ML-r2SCAN predicts that a (100)-oriented surface of ZnSiTeO6 (#102) has an ionization potential of 8.11 eV.
ML-r2SCAN gives MoPt on amorphous HfSiO4 with 7 O/nm² between them (remark: a learned potential made the glass; this method failed a lab check) a WF_eff of 5.77 eV.
ML-r2SCAN+rVV10 gives the LaBr2 homobilayer (remark: this method failed a lab check) a work of adhesion of 0.201 J m-2.
ML-r2SCAN predicts that a (100)-oriented surface of CdBe4S5 (#44) has an ionization potential of 6.41 eV.
ML-r2SCAN+rVV10 gives Pt3Sn(111) on a N-terminated tungsten carbide-type tantalum nitride (10−12) substrate (remark: this method failed a lab check) an interfacial work of separation of 1.79 J m-2.
ML-r2SCAN+rVV10 with HSE06 band edges gives the molybdenum(111)/WSSe monolayer (Se side down) contact (remark: this method failed a lab check) an n-type SBH of 0.75 eV.
ML-r2SCAN+rVV10 predicts that P63/mmc Ru(0001) on P4/mmm TiAlN2(110) [rock salt (100)] (remark: this method failed a lab check) has an interfacial work of separation of 3.03 J m-2.
ML-r2SCAN+rVV10 gives glassy 57.1GeO2·28.6Nb2O5·14.3La2O3 (remark: a learned potential made the glass) a material density of 4.74 g cm⁻³.